Task: estimate the ML-DFT-HSE06 result for the (130) surface of Mo3Te2O15 [Cc] (from the bulk band edges).
Answer: ionization potential 9.70 eV

Q: What does ML-r2SCAN+rVV10 give for a LiHSeO4(010) slab [P21/c] (from the bulk band edges)?
A: The ionization potential is 8.39 eV.

Q: What does ML-DFT-HSE06 give for a La2SCl4(01-12) slab [R-3m] (from the bulk band edges)?
A: The ionization potential is 7.32 eV.

Task: estimate the ML-DFT-r2SCAN result for the (10-10) surface of Ti2MnCu6GeS10 [P3221] (from the bulk band edges).
Answer: ionization potential 5.40 eV

Task: estimate the ML-r2SCAN+rVV10 result for a C4H7N2O3PZn(001) slab [P212121] (from the bulk band edges).
Answer: ionization potential 6.69 eV

Task: estimate the ML-DFT-HSE06 result for an ordered MgTe0.5Se0.5(11-1) slab [Cm] (from the bulk band edges).
Answer: ionization potential 6.32 eV

Q: What does ML-DFT-HSE06 give for a K2HgBr4·H2O(101) slab [Pbam] (from the bulk band edges)?
A: The ionization potential is 6.66 eV.

Q: What does ML-DFT-r2SCAN give for a MgTiAu2O4(11-1) slab [P2/m] (from the bulk band edges)?
A: The ionization potential is 4.84 eV.

Task: estimate the ML-DFT-r2SCAN result for a La(OH)3(10-10) slab [P63/m] (from the bulk band edges).
Answer: ionization potential 5.69 eV

Task: estimate the ML-DFT-r2SCAN result for the (001) surface of Y6MoO12 [P-1] (from the bulk band edges).
Answer: ionization potential 5.86 eV

Q: What does ML-r2SCAN+U give for a GaVF6(011) slab [P-1] (from the bulk band edges)?
A: The ionization potential is 8.17 eV.

Task: estimate the ML-DFT-HSE06 result for the (010) surface of BaIn2O4 [Pmm2] (from the bulk band edges).
Answer: ionization potential 6.27 eV

Q: What does ML-DFT-r2SCAN give for a GdScO3(010) slab [Cm] (from the bulk band edges)?
A: The ionization potential is 4.70 eV.

Q: What does ML-DFT-HSE06 give for the (301) surface of Lu(OH)Se [P21/m] (from the bulk band edges)?
A: The ionization potential is 5.59 eV.

Q: What does ML-DFT-HSE06 give for the (100) surface of Ag2ZnSiTe2S2 [C2] (from the bulk band edges)?
A: The ionization potential is 5.26 eV.

Q: What does ML-DFT-HSE06 give for a KGdThTe6(211) slab [Imm2] (from the bulk band edges)?
A: The ionization potential is 5.16 eV.

Q: What does ML-DFT-HSE06 give for the (11-20) surface of SrCaHf7O16 [R3] (from the bulk band edges)?
A: The ionization potential is 6.73 eV.

Q: What does ML-DFT-r2SCAN give for a Na2KAlF6(010) slab [P21/c] (from the bulk band edges)?
A: The ionization potential is 8.76 eV.

Q: What does ML-DFT-HSE06 give for an Al2CS(0001) slab [R-3m] (from the bulk band edges)?
A: The ionization potential is 6.14 eV.

Task: estimate the ML-DFT-HSE06 result for a Pa(Si2S6)2(110) slab [I41/a] (from the bulk band edges).
Answer: ionization potential 6.60 eV

Task: estimate the ML-r2SCAN+rVV10 result for the (112) surface of I12H12Cl4Cu2N6 [C2/c] (from the bulk band edges).
Answer: ionization potential 5.66 eV

Q: What does ML-DFT-HSE06 give for a Na2CoGeS4(012) slab [Pc] (from the bulk band edges)?
A: The ionization potential is 6.37 eV.

Q: What does ML-DFT-HSE06 give for the (100) surface of ScCrO4Cl [P-1] (from the bulk band edges)?
A: The ionization potential is 9.18 eV.

Q: What does ML-DFT-r2SCAN give for a NaSr2MoN4(10-1) slab [P21/m] (from the bulk band edges)?
A: The ionization potential is 2.38 eV.